A fitted model's guesses for materials that may not exist (not calculations).

Calculations on single-layer HfS2 on a ZrSiSe electrode with ML-r²SCAN+rVV10 with HSE06 band edges (remark: this method failed a lab check) yield a Schottky barrier to the conduction band of 0.3 eV.
With ML-r²SCAN+rVV10 with HSE06 band edges, we obtain for single-layer ZrSe2 on a Ni(100) electrode (remark: this method failed a lab check) a Schottky barrier to the conduction band of 0.3 eV.
With ML-r²SCAN+rVV10 with HSE06 band edges, we obtain for single-layer SnSe on a Pt(100) electrode (remark: this method failed a lab check) a Schottky barrier to the conduction band of 0.7 eV.
With ML-r²SCAN+rVV10 with HSE06 band edges, we obtain for single-layer PtTe2 on an IrO2(110) electrode (remark: this method failed a lab check) a Schottky barrier to the conduction band of 0.8 eV.
With ML-r²SCAN+rVV10 with HSE06 band edges, we obtain for single-layer Bi2Se3 on a TiS2 electrode (remark: this method failed a lab check) a Schottky barrier to the conduction band of 0.4 eV.
Calculations on single-layer HfSe2 on a NiSi2(111) electrode with ML-r²SCAN+rVV10 with HSE06 band edges (remark: this method failed a lab check) yield a Schottky barrier to the conduction band of 0.3 eV.
With ML-r²SCAN+rVV10 with HSE06 band edges, we obtain for single-layer SnO on a Mg(0001) electrode (remark: this method failed a lab check) a Schottky barrier to the conduction band of 1.5 eV.
With ML-r²SCAN+rVV10 with HSE06 band edges, we obtain for single-layer SnSe on an Ag(111) electrode (remark: this method failed a lab check) a Schottky barrier to the conduction band of 0.7 eV.
Calculations on single-layer TiS3 on a 1T-TaS2 electrode with ML-r²SCAN+rVV10 with HSE06 band edges (remark: this method failed a lab check) yield a Schottky barrier to the conduction band of 0.6 eV.
Calculations on single-layer SnS on a TaC(100) electrode with ML-r²SCAN+rVV10 with HSE06 band edges (remark: this method failed a lab check) yield a Schottky barrier to the conduction band of 0.5 eV.
Calculations on monolayer SnSe on Cu(111) with ML-r²SCAN+rVV10 with HSE06 band edges (remark: this method failed a lab check) yield a Schottky barrier to the conduction band of 0.7 eV.
With ML-r²SCAN+rVV10 with HSE06 band edges, we obtain for single-layer PdSe2 on a Ta2Se electrode (remark: this method failed a lab check) a Schottky barrier to the conduction band of 0.6 eV.
Calculations on monolayer BiOCl on In(101) with ML-r²SCAN+rVV10 with HSE06 band edges (remark: this method failed a lab check) yield a Schottky barrier to the conduction band of -0.3 eV.
Calculations on single-layer BiOBr on an Al(110) electrode with ML-r²SCAN+rVV10 with HSE06 band edges (remark: this method failed a lab check) yield a Schottky barrier to the conduction band of -0.5 eV.
Calculations on monolayer TiS3 on Pb(100) with ML-r²SCAN+rVV10 with HSE06 band edges (remark: this method failed a lab check) yield a Schottky barrier to the conduction band of 0.2 eV.
Calculations on single-layer SnSe2 on a Mo(111) electrode with ML-r²SCAN+rVV10 with HSE06 band edges (remark: this method failed a lab check) yield a Schottky barrier to the conduction band of 0.3 eV.
Calculations on single-layer MoSSe (S side down) on a Rh(100) electrode with ML-r²SCAN+rVV10 with HSE06 band edges (remark: this method failed a lab check) yield a Schottky barrier to the conduction band of 0.8 eV.
Calculations on monolayer SnS on Rh(110) with ML-r²SCAN+rVV10 with HSE06 band edges (remark: this method failed a lab check) yield a Schottky barrier to the conduction band of 0.7 eV.
Calculations on single-layer MoSe2 on an AuIn2(111) electrode with ML-r²SCAN+rVV10 with HSE06 band edges (remark: this method failed a lab check) yield a Schottky barrier to the conduction band of 0.6 eV.
Calculations on monolayer WSSe (Se side down) on Rh(100) with ML-r²SCAN+rVV10 with HSE06 band edges (remark: this method failed a lab check) yield a Schottky barrier to the conduction band of 1.1 eV.
With ML-r²SCAN+rVV10 with HSE06 band edges, we obtain for monolayer Bi2Te3 on Ru(10-10) (remark: this method failed a lab check) a Schottky barrier to the conduction band of -0.5 eV.
With ML-r²SCAN+rVV10 with HSE06 band edges, we obtain for monolayer GaTe on MoSi2(110) (remark: this method failed a lab check) a Schottky barrier to the conduction band of 0.5 eV.
Calculations on single-layer α-In2Se3 (octahedral In down) on an IrO2(110) electrode with ML-r²SCAN+rVV10 with HSE06 band edges (remark: this method failed a lab check) yield a Schottky barrier to the conduction band of 0.1 eV.
With ML-r²SCAN+rVV10 with HSE06 band edges, we obtain for single-layer GaSe on a Co(0001) electrode (remark: this method failed a lab check) a Schottky barrier to the conduction band of 0.7 eV.
Calculations on monolayer WSSe (Se side down) on Hf(0001) with ML-r²SCAN+rVV10 with HSE06 band edges (remark: this method failed a lab check) yield a Schottky barrier to the conduction band of 0.8 eV.
Calculations on single-layer WSe2 on a Ga(010) electrode with ML-r²SCAN+rVV10 with HSE06 band edges (remark: this method failed a lab check) yield a Schottky barrier to the conduction band of 0.8 eV.
With ML-r²SCAN+rVV10 with HSE06 band edges, we obtain for single-layer WSe2 on a ZrSiS electrode (remark: this method failed a lab check) a Schottky barrier to the conduction band of 1.4 eV.
With ML-r²SCAN+rVV10 with HSE06 band edges, we obtain for single-layer GaTe on a NiSi2(110) electrode (remark: this method failed a lab check) a Schottky barrier to the conduction band of 0.9 eV.
With ML-r²SCAN+rVV10 with HSE06 band edges, we obtain for single-layer MoTe2 on a Ni(100) electrode (remark: this method failed a lab check) a Schottky barrier to the conduction band of 0.7 eV.
With ML-r²SCAN+rVV10 with HSE06 band edges, we obtain for single-layer α-In2Se3 (octahedral In down) on a NiAl(110) electrode (remark: this method failed a lab check) a Schottky barrier to the conduction band of -0.1 eV.
Calculations on single-layer HfS2 on a Mo(110) electrode with ML-r²SCAN+rVV10 with HSE06 band edges (remark: this method failed a lab check) yield a Schottky barrier to the conduction band of 0.4 eV.
Calculations on single-layer InSe on a Bi(01-12) electrode with ML-r²SCAN+rVV10 with HSE06 band edges (remark: this method failed a lab check) yield a Schottky barrier to the conduction band of 0.2 eV.